ML estimates for known or invented materials

amorphous silicon lanthanum oxide (La/(Si+La) = 0.32) by ML-r2SCAN+rVV10 (remark: a learned potential made the glass) -> ΔEf -3.26 eV/atom
a-TiHfON (21.8 at.% Ti, 14.5 at.% Hf, 45.9 at.% O and 17.8 at.% N) by ML-r2SCAN+rVV10 (remark: a learned potential made the glass) -> ΔEf -2.93 eV/atom
amorphous hafnium silicon potassium oxide (Si/(Hf+Si+K) = 0.28, K/(Hf+Si+K) = 0.28) by ML-r2SCAN+rVV10 (remark: a learned potential made the glass) -> ΔEf -3.24 eV/atom
a-In-Zn-Sn-O (cation ratio In:Zn:Sn = 54:37:9) by ML-r2SCAN+rVV10 (remark: a learned potential made the glass) -> ΔEf -1.70 eV/atom
amorphous Hf75Si21Al4 oxynitride with 16% N by ML-r2SCAN+rVV10 (remark: a learned potential made the glass) -> ΔEf -3.19 eV/atom
a-SiBON (21.2 at.% Si, 17.3 at.% B, 48 at.% O and 13.5 at.% N) by ML-r2SCAN+rVV10 (remark: a learned potential made the glass) -> ΔEf -2.32 eV/atom
a-Si–As–Te (65 at.% Si, 9 at.% As and 26 at.% Te) by ML-r2SCAN+rVV10 (remark: a learned potential made the glass) -> ΔEf 0.11 eV/atom
amorphous Hf74Pb26 oxide by ML-r2SCAN+rVV10 (remark: a learned potential made the glass) -> ΔEf -3.23 eV/atom
amorphous Si59B30Mg11 oxide by ML-r2SCAN+rVV10 (remark: a learned potential made the glass) -> ΔEf -2.84 eV/atom
amorphous As22Ge7Se57S14 by ML-r2SCAN+rVV10 (remark: a learned potential made the glass) -> ΔEf -0.05 eV/atom
a-ScHfAlON (19.4 at.% Sc, 18.1 at.% Hf, 4.6 at.% Al, 28.9 at.% O and 28.9 at.% N) by ML-r2SCAN+rVV10 (remark: a learned potential made the glass) -> ΔEf -2.68 eV/atom
amorphous silicon magnesium boron oxide (Mg/(Si+Mg+B) = 0.38, B/(Si+Mg+B) = 0.2) by ML-r2SCAN+rVV10 (remark: a learned potential made the glass) -> ΔEf -2.89 eV/atom
amorphous Si54Mg27La19 oxynitride with 64% N by ML-r2SCAN+rVV10 (remark: a learned potential made the glass) -> ΔEf -1.93 eV/atom
a-AlSiYON (22.2 at.% Al, 12.4 at.% Si, 9.7 at.% Y, 21.7 at.% O and 34 at.% N) by ML-r2SCAN+rVV10 (remark: a learned potential made the glass) -> ΔEf -2.11 eV/atom
a-B–C–N (41 at.% B, 37 at.% C and 22 at.% N, density 1.877 g/cm³) by ML-r2SCAN+rVV10 (remark: a learned potential made the glass) -> ΔEf -0.12 eV/atom
amorphous Fe–W–Ta alloy (83 at.% Fe, 13 at.% W and 4 at.% Ta) by ML-DFT-r2SCAN (remark: a learned potential made the glass) -> ΔEf 0.23 eV/atom
a-Sb–Te–S (41 at.% Sb, 27 at.% Te and 32 at.% S) by ML-r2SCAN+rVV10 (remark: a learned potential made the glass) -> ΔEf -0.11 eV/atom
amorphous aluminum hafnium silicon bismuth oxide (Hf/(Al+Hf+Si+Bi) = 0.28, Si/(Al+Hf+Si+Bi) = 0.15, Bi/(Al+Hf+Si+Bi) = 0.05) by ML-r2SCAN+rVV10 (remark: a learned potential made the glass) -> ΔEf -3.25 eV/atom
amorphous Ni–Ta alloy (71 at.% Ni and 29 at.% Ta) by ML-DFT-r2SCAN (remark: a learned potential made the glass) -> ΔEf -0.14 eV/atom
amorphous Sb39S55Se6 by ML-r2SCAN+rVV10 (remark: a learned potential made the glass) -> ΔEf -0.19 eV/atom
amorphous aluminum calcium oxide (Ca/(Al+Ca) = 0.32) by ML-r2SCAN+rVV10 (remark: a learned potential made the glass) -> ΔEf -3.28 eV/atom
amorphous titanium strontium hafnium silicon oxide (Sr/(Ti+Sr+Hf+Si) = 0.24, Hf/(Ti+Sr+Hf+Si) = 0.04, Si/(Ti+Sr+Hf+Si) = 0.04) by ML-r2SCAN+rVV10 (remark: a learned potential made the glass) -> ΔEf -3.37 eV/atom
a-Bi–Ga–Se (50 at.% Bi, 5 at.% Ga and 45 at.% Se) by ML-r2SCAN+rVV10 (remark: a learned potential made the glass) -> ΔEf -0.25 eV/atom
amorphous Ni52P28Si20 by ML-DFT-r2SCAN (remark: a learned potential made the glass) -> ΔEf -0.31 eV/atom
amorphous Mo76La24 oxide by ML-r2SCAN+rVV10 (remark: a learned potential made the glass) -> ΔEf -2.64 eV/atom
a-Ge–Sb–S (13 at.% Ge, 25 at.% Sb and 62 at.% S) by ML-r2SCAN+rVV10 (remark: a learned potential made the glass) -> ΔEf -0.23 eV/atom
a-SiHfZrBON (21.2 at.% Si, 8 at.% Hf, 6.1 at.% Zr, 2.7 at.% B, 37.3 at.% O and 24.8 at.% N) by ML-r2SCAN+rVV10 (remark: a learned potential made the glass) -> ΔEf -2.36 eV/atom
amorphous tin zinc zirconium tungsten oxide (Zn/(Sn+Zn+Zr+W) = 0.16, Zr/(Sn+Zn+Zr+W) = 0.12, W/(Sn+Zn+Zr+W) = 0.1) by ML-r2SCAN+rVV10 (remark: a learned potential made the glass) -> ΔEf -2.01 eV/atom
a-AlSiON (22.8 at.% Al, 15.2 at.% Si, 56.4 at.% O and 5.6 at.% N) by ML-r2SCAN+rVV10 (remark: a learned potential made the glass) -> ΔEf -2.89 eV/atom
amorphous Ta64Zr18Bi18 oxide by ML-r2SCAN+rVV10 (remark: a learned potential made the glass) -> ΔEf -2.92 eV/atom
amorphous Si53Al35Na12 oxide by ML-r2SCAN+rVV10 (remark: a learned potential made the glass) -> ΔEf -3.00 eV/atom
amorphous Si51P29Zr20 oxide by ML-r2SCAN+rVV10 (remark: a learned potential made the glass) -> ΔEf -2.91 eV/atom